Machine-learning estimates, not calculations

{"compound": "silicon", "system": "boron atom occupying a silicon site beside an As_Si substitution", "method": "ML-HSE06", "energy gain upon As_Si(+1) + B_Si(-1) → As_Si–B_Si(0) [eV]": 0.37}
{"compound": "zinc-blende GaAs", "system": "interstitial Li in the first coordination shell of a single Sn atom replacing Ga", "method": "surrogate HSE06", "energy lowering upon pairing, Sn_Ga(+1) + Li_i(+1) → Sn_Ga–Li_i(+2) [eV]": -0.32}
{"compound": "wurtzite GaN", "system": "missing nitrogen atom next to interstitial fluorine", "method": "ML-estimated HSE06", "complex binding energy for total charge 0 [eV]": 1.72}
{"compound": "monoclinic ZrO2", "system": "O vacancy paired with interstitial Mn", "method": "ML-predicted HSE06", "complex binding energy, v_O(0) + Mn_i(-1) → v_O–Mn_i(-1) [eV]": 1.07}